CsGdMo2O8 [P21/c] | ML-B3LYP (remark: without LO-TO splitting) | top zone-centre optical mode 982 cm-1
GdMn2O5 [Pbam] | ML-r2SCAN+U (remark: without LO-TO splitting) | top zone-centre optical mode 708 cm-1
RaCa₃La₂H₁₄ [R3m, #160] | ML-DFT (r2SCAN) (remark: without LO-TO splitting) | top zone-centre optical mode 1243 cm-1
CuGaSeS [I2₁2₁2₁, #24] | ML-DFT (r2SCAN) (remark: without LO-TO splitting) | top zone-centre optical mode 330 cm-1
MgFe3P8O16 [Fmm2] | ML-r2SCAN+U (remark: without LO-TO splitting) | top zone-centre optical mode 1114 cm-1
AlTi2O5 [Cmc21] | ML-r2SCAN+U (remark: without LO-TO splitting) | top zone-centre optical mode 834 cm-1
C8H20InNaO4 [P21212] | ML-r2SCAN+rVV10 (remark: without LO-TO splitting) | top zone-centre optical mode 3318 cm-1
PtIn₂Se₅ [C2/m, #12] | ML-r2SCAN+rVV10 (remark: without LO-TO splitting) | top zone-centre optical mode 236 cm-1
K2Sb4O11 [C2/m] | ML-DFT (r2SCAN) (remark: without LO-TO splitting) | top zone-centre optical mode 851 cm-1
ordered Ba₀.₇₅Ca₀.₂₅S [Cmmm, #65] | ML-r2SCAN+rVV10 (remark: without LO-TO splitting) | top zone-centre optical mode 251 cm-1
Gd₂Ta₂GePt₂O₁₄ [Pnma, #62] | ML-DFT (r2SCAN) (remark: without LO-TO splitting) | top zone-centre optical mode 842 cm-1
Sr₃MoO₆ [R-3, #148] | ML-DFT (r2SCAN) (remark: without LO-TO splitting) | top zone-centre optical mode 752 cm-1